Rough figures, taken from calculations and perturbed at random.

Applied to an oxygen divacancy in monoclinic HfO2 (P2_1/c, No. 14), approximate r2SCAN gives the energy of the lowest-lying structure found with net charge +4 and pair distance 3.99 Å, referenced to the closest pair as about -0.5 eV.
For a substitutional Cu impurity at the Zn site next to a substitutional Sn impurity at the Zn site in wurtzite ZnO (P6_3mc, No. 186), the energy of the lowest-lying structure found with net charge +1 and pair distance 4.56 Å, referenced to the closest pair expected from approximate r2SCAN is about 0.42 eV.
In the case of a B substitutional next to a B substitutional in diamond cubic Si, the energy of the lowest-lying structure found with net charge -2 and pair distance 3.85 Å, referenced to the closest pair from approximate r2SCAN is -0.5 eV.
For a substitutional Ga impurity at the Sn site next to a substitutional In impurity at the Sn site in rutile SnO2, the approximate r2SCAN energy of the lowest-lying structure found with net charge -2 and pair distance 4.76 Å, referenced to the closest pair is 0.02 eV.
For a substitutional Ba impurity at the Hf site next to a substitutional C impurity at the O site in monoclinic HfO2 (P2_1/c, No. 14), we find the approximate r2SCAN energy of the lowest-lying structure found with net charge -4 and pair distance 4.45 Å, referenced to the closest pair to be -0.8 eV.
In the approximate r2SCAN description of Ca on Al's site next to Zr on Al's site in α-Al2O3 (R-3c), the energy of the lowest-lying structure found with net charge 0 and pair distance 3.85 Å, referenced to the closest pair is about 0.4 eV.
If you need the energy of the lowest-lying structure found with net charge +1 and pair distance 4.77 Å, referenced to the closest pair for a substitutional In impurity at the Hf site next to an O vacancy in baddeleyite-type HfO2, approximate r2SCAN gives 0.65 eV.
The approximate r2SCAN functional places the energy of the lowest-lying structure found with net charge -2 and pair distance 4.25 Å, referenced to the closest pair for a substitutional La impurity at the Zr site next to a substitutional N impurity at the O site in zircon-type ZrSiO4 at -0.45 eV.
Q: What is the approximate r2SCAN energy of the lowest-lying structure found with net charge -3 and pair distance 3.56 Å, referenced to the closest pair for a substitutional F impurity at the O site next to a Ti vacancy in rutile TiO2 (P4_2/mnm, No. 136) (remark: sensitive to the host's soft mode; F_O–v_Ti can rearrange into a lower defect)? A: 0.55 eV.
We consider a substitutional O impurity at the S site next to a substitutional O impurity at the S site in tungstenite (WS2) (P6_3/mmc, No. 194), for which the approximate r2SCAN energy of the lowest-lying structure found with net charge 0 and pair distance 4.44 Å, referenced to the closest pair is 0.30 eV.
The approximate r2SCAN functional places the energy of the lowest-lying structure found with net charge -2 and pair distance 4.4 Å, referenced to the closest pair for B on C's site next to Sc on Si's site in 4H-SiC (P63mc) (remark: B_C–Sc_Si can rearrange into a lower defect) at about -0.9 eV.
Within the approximate r2SCAN approximation, the energy of the lowest-lying structure found with net charge +2 and pair distance 5.92 Å, referenced to the closest pair for a substitutional Si impurity at the Ga site next to a substitutional Si impurity at the Ga site in CuAu-I ordered InGaAs2 (an ordered alloy) (remark: Si_Ga–Si_Ga(+2) can rearrange into a lower defect) takes the value about -0.29 eV.
Approximate r2SCAN predicts the energy of the lowest-lying structure found with net charge +2 and pair distance 4.5 Å, referenced to the closest pair for Si on Ga's site next to Sn on Ga's site in wurtzite GaN (P63mc) to be about 0.0 eV.
Estimated energy of the lowest-lying structure found with net charge -2 and pair distance 5.68 Å, referenced to the closest pair for an Al substitutional next to a B substitutional in alpha-Ge (approximate r2SCAN): about -0.04 eV.
